1. Al(100) covered by Li(110): ML-r2SCAN+rVV10 (remark: this method failed a lab check) ideal work of separation (W$_{sep}$) 1.68 J m-2
2. Cc Cu2SiS3(010) on R-3m CdCl2(0001), fit 2: ML-r2SCAN+rVV10 (remark: this method failed a lab check) ideal work of separation (W$_{sep}$) 0.19 J m-2
3. MgSe(100) covered by FeAs$_{2}$(101): ML-r2SCAN+rVV10 (remark: this method failed a lab check) ideal work of separation (W$_{sep}$) 0.71 J m-2
4. BaGeF$_{6}$(11$\bar{2}$0) covered by monoclinic HfO$_{2}$(11$\bar{1}$): ML-r2SCAN+rVV10 (remark: this method failed a lab check) ideal work of separation (W$_{sep}$) 0.78 J m-2
5. Fm-3m TiC(100) on F-43m SiC(110): ML-r2SCAN+rVV10 (remark: this method failed a lab check) ideal work of separation (W$_{sep}$) 2.54 J m-2
6. RuAs$_{2}$(101) covered by ferroelectric orthorhombic HfO$_{2}$(100): ML-r2SCAN+rVV10 (remark: this method failed a lab check) ideal work of separation (W$_{sep}$) 1.25 J m-2
7. Cc Cu2GeSe3(010) on R-3m GeSb2Te4(0001): ML-r2SCAN+rVV10 (remark: this method failed a lab check) ideal work of separation (W$_{sep}$) 0.28 J m-2
8. Pt(100) covered by rock-salt NbN(100), coincidence cell 4: ML-r2SCAN+rVV10 (remark: this method failed a lab check) ideal work of separation (W$_{sep}$) 3.56 J m-2
9. Bi$_{12}$SiO$_{20}$(110) covered by ZnAl$_{2}$S$_{4}$(110): ML-r2SCAN+rVV10 (remark: this method failed a lab check) ideal work of separation (W$_{sep}$) 0.78 J m-2
10. Cmc21 Sr2Nb2O7(010) on P63/mmc Hf3Al3C5(0001): ML-r2SCAN+rVV10 (remark: this method failed a lab check) ideal work of separation (W$_{sep}$) 1.95 J m-2
11. orthorhombic SrZrO$_{3}$(010) covered by ZrOS(100): ML-r2SCAN+rVV10 (remark: this method failed a lab check) ideal work of separation (W$_{sep}$) 2.48 J m-2
12. Fm-3m Li2S(111) on Pnnm OsAs2(101): ML-r2SCAN+rVV10 (remark: this method failed a lab check) ideal work of separation (W$_{sep}$) 0.63 J m-2
13. P4/nmm BiOCl(001) on Fd-3m MgAl2O4(110): ML-r2SCAN+rVV10 (remark: this method failed a lab check) ideal work of separation (W$_{sep}$) 0.49 J m-2
14. Fm-3m HfN(100) on P63/mmc Zr(10-11): ML-r2SCAN+rVV10 (remark: this method failed a lab check) ideal work of separation (W$_{sep}$) 3.18 J m-2
15. CaMoO$_{4}$(001) covered by Bi$_{12}$SiO$_{20}$(100): ML-r2SCAN+rVV10 (remark: this method failed a lab check) ideal work of separation (W$_{sep}$) 0.68 J m-2
16. CaF$_{2}$(111) covered by NaTlO$_{2}$(10$\bar{1}$1): ML-r2SCAN+rVV10 (remark: this method failed a lab check) ideal work of separation (W$_{sep}$) 0.55 J m-2